Task: estimate the ML-r2SCAN+D3 result for non-crystalline Se40S32Si28 (remark: a learned potential made the glass).
Answer: ΔE_form -0.44 eV/atom

Task: estimate the ML-DD-RSH-CAM result for the Li_Ca defect in Ca3AlAs3 (Cmce, #64) (remark: further charges may be stable).
Answer: (-1/0) acceptor level above the valence band 0.12 eV

Task: estimate the ML-GW (G₀W₀@r2SCAN) result for Al4SnSb2Te (I-42m, #121).
Answer: estimated band gap 1.76 eV

Task: estimate the ML model of a calculation of effective masses (r2SCAN on HSE06's structure, without spin-orbit coupling) result for ordered ZnTe0.875S0.125 (F-43m, #216).
Answer: ⟨mh*⟩ 0.48 m₀

Q: What does ML-r2SCAN give for Nb dissolved in Ni at 400 K?
A: The ΔG_seg (bulk → GB) is -0.62 eV.

Task: estimate the ML-r2SCAN on a learned potential's paths result for Ga migration by the vacancy mechanism in NbGa8Sn6Sb2 (I-4) (path: the easiest).
Answer: Em 0.85 eV

Q: What does ML-r2SCAN+rVV10 give for NaNO3(10-11) with a Ba2ZnN2(001) overlayer (remark: this method failed a lab check)?
A: The work of separation is 0.57 J/m^2.

Q: What does ML-r2SCAN+rVV10 give for non-crystalline TiO2-Al2O3-HfO2 (molar ratio 68.2:15.6:16.2) (remark: a learned potential made the glass)?
A: The per-atom formation energy is -3.35 eV/atom.

Q: What does ML-PBEsol give for RbSc3Zr2O9 (P2_1/m, #11)?
A: The bulk modulus is 114 GPa.

Task: estimate the ML-r2SCAN with hybrid band edges result for the Ge7Sn–a-Ta2O5 interface (remark: a learned potential made the glass; this method failed a lab check).
Answer: conduction band offset (Ta2O5 relative to Ge7Sn) 1.95 eV

Task: estimate the ML-r2SCAN with HSE06 band edges result for the S_i defect in LuCuSeS (P3m1, #156) (remark: further charges may be stable).
Answer: (0/+1) donor level above the valence band 0.12 eV

Task: estimate the ML-r2SCAN result for the (111) surface of FeZr (Cmmm).
Answer: surface energy per unit area 1.84 J/m^2

Q: What does ML-r2SCAN give for Ta dissolved in W at 500 K?
A: The ΔG_seg (bulk → GB) is -0.23 eV.

Q: What does ML-r2SCAN+rVV10 give for monolayer BiOI on PdBi2?
A: The work of adhesion W_adh for rigid separation is 0.29 J/m^2.

Task: estimate the ML-r2SCAN result for SrIn2Al2 (I4/mmm, #139).
Answer: formation enthalpy -0.33 eV/atom

Task: estimate the ML-r2SCAN+rVV10 result for the dilute O_W defect in hexagonal close-packed W.
Answer: solution enthalpy referenced to the pure solute element 2.32 eV

Task: estimate the ML-HSE06+SOC result for the In0.125Ga0.875As0.125Sb0.875/InxAl1−xSb (x = 0.375) heterojunction, strained to In0.125Al0.875Sb (001) (remark: this method failed a lab check).
Answer: conduction band offset ΔEc (positive if lower in In0.125Ga0.875As0.125Sb0.875) 0.85 eV

Task: estimate the ML-r2SCAN result for Ga3Bi5B2O15 (R3) (at 300 K).
Answer: lattice thermal conductivity κl in the absence of isotopic disorder 1.34 W m⁻¹ K⁻¹

Q: What does ML-r2SCAN give for amorphous S77Ti23 oxynitride with 6% N (remark: a learned potential made the glass)?
A: The ΔE_form is -2.09 eV/atom.

Task: estimate the ML-r2SCAN+rVV10 with HSE06 band edges result for the SiO2(100) (I-42d)/Li2Se(110) interface.
Answer: valence band offset ΔEv (positive if lower in Li2Se) -3.58 eV

Q: What does ML-r2SCAN give for non-crystalline Al0.94Ti0.06O0.83N0.47 (remark: a learned potential made the glass)?
A: The ΔE_form is -2.38 eV/atom.

Task: estimate the ML-r2SCAN result for ThNb3SnGe3Sb2P2(010) (Cmcm, #63).
Answer: N adsorption energy (r2SCAN) 0.46 eV

Task: estimate the ML-r2SCAN result for a dilute Cu solute in Mo (Im-3m).
Answer: solution enthalpy referenced to the pure solute element 1.12 eV

Task: estimate the ML-r2SCAN result for K3LuSb2O6 (P-3m1, #164).
Answer: me* 0.83 m₀